Estimates for ideal, clean interfaces

Formula	Method	Remark	Ideal work of separation [J m-2]
Rb2PtCl6(110)/SnO2(110) stack	ML-predicted r2SCAN+rVV10	-	0.37
P4/mmm FePt(001) on Pnma NiGe(001)	ML-predicted r2SCAN+rVV10	-	3.28
PdCu3(100)/WC(10-11) stack	ML-predicted r2SCAN+rVV10	-	3.77
Cd(0001)/Mg4Ta2O9(0001) stack	ML-predicted r2SCAN+rVV10	this method failed a lab check: work of separation	0.57
Pm-3m LaPb3(110) on Pm-3m Ba3SnO(110)	ML-predicted r2SCAN+rVV10	-	1.02
ZnAl2O4(100)/NaCl(100) stack	ML-predicted r2SCAN+rVV10	-	0.81
GaP(100)/Bi2SiO5(110) stack	ML-predicted r2SCAN+rVV10	-	1.39
LaNi2(110)/ScS(100) stack	ML-predicted r2SCAN+rVV10	-	1.68
ScPt3(110)/LaMg(110) stack	ML-predicted r2SCAN+rVV10	-	4.59
YSb(100)/CdUO4(010) stack	ML-predicted r2SCAN+rVV10	this method failed a lab check: work of separation	1.04
Mo5Ge3(100)/BaNiO3(11-20) stack	ML-predicted r2SCAN+rVV10	this method failed a lab check: work of separation	2.03
Pm-3m MgPd(111) on Cmc21 Ca3Ti2O7(100)	ML-predicted r2SCAN+rVV10	this method failed a lab check: work of separation	1.39
HfTe3(001)/ZnSe(100) stack	ML-predicted r2SCAN+rVV10	this method failed a lab check: work of separation	0.39
Ta(110) coating on MoB(112)	ML-predicted r2SCAN+rVV10	this method has passed no lab check, and failed one on pairs that react	5.08
TiN(100)/Ag2F(10-10) stack	ML-predicted r2SCAN+rVV10	-	1.96
Pm-3m LaPb3(100) on F-43m CuCl(110)	ML-predicted r2SCAN+rVV10	this method failed a lab check: work of separation	0.88